According to ML-r2SCAN+rVV10 with HSE06 band edges, monolayer WSi2N4 supported on Zr(10-10) (remark: this method failed a lab check) has an n-type SBH of 0.2 eV.